We used a machine-learned model to estimate what the named method would give for every value below; these are not calculations or measurements. Some random noise has been added.

At the estimated HSE06 level, the pair dissociation energy (energy needed to split the neutral pair into isolated neutral defects) for a pair of adjacent defects in rhombohedral LaAlO3 comprising the Ti_i defect and substitutional C on the O site is 5.7 eV.
Next is the nearest-neighbour configuration of the C_S substitutional defect and the H-on-S substitution in bulk 2H-MoS2, where estimated HSE06 puts the binding energy (neutral pair relative to its separate neutral parts, positive if bound) at about 0.5 eV.
Property: binding energy (cost of moving the two defects far apart, all species neutral); system: interstitial H and the P_F substitutional defect side by side in fluorite CaF2; estimated HSE06 value: about 5.13 eV.
For the first-neighbour pair formed by Br substituting for O and the Ti_i defect in rhombohedral LaAlO3 (remark: all defects neutral), the pairwise binding energy expected from estimated HSE06 is -0.1 eV.
For the nearest-neighbour configuration of the Co interstitial and Sb occupying one C site in 3C-SiC (remark: all defects neutral), the binding energy expected from estimated HSE06 is about 0.20 eV.
Estimated HSE06 neutral-pair binding energy (positive when the pair is more stable than its separate neutral parts) for rutile GeO2 containing an interstitial Ag atom and Sb substituting for O as nearest neighbours: 2.04 eV.
